Estimates, from a fitted model

# ML-estimated enthalpy of formation [eV/atom]; ML-estimated highest zone-centre phonon frequency [cm-1]; ML-estimated volume per atom [Å³]; ML-estimated thermal conductivity λ [W/(m K)]
Te0.7Fe0.3N0.67 = 0.27, 805, 19.5, 5.3
TmCo0.92Ni0.08O2.968 (#62) = -2.67, 688, 10.2, 3.51
Os2Er = -0.31, 261, 17.6, 10.6
Dy2Pd2O7 = -2.15, 661, 11.7, 4.89
YBrO = -3.31, 528, 20, 3.88
AuAl2Mn = -0.35, 311, 15.0, 20.9
Ti0.95Zr0.05S2 = -1.46, 375, 19.4, 5.1
Bi2NiCl8 = -0.98, 327, 26, 0.61
NiS3C = -0.22, 1184, 16.6, 4.72
PtCa6O8 = -2.81, 580, 13.4, 3.70
AuMo2LiF16 = -2.25, 834, 13.9, 1.02
MgAs = -0.59, 302, 22, 2.34
Sn2Ce = -0.68, 167, 27, 10.6
Nd6Cu8GeO15 = -2.32, 713, 14.7, 1.66
Fe2Ca3 = 0.09, 254, 28, 6.4
NbAl0.8Cu1.2 (#194) = -0.28, 393, 14.6, 17.2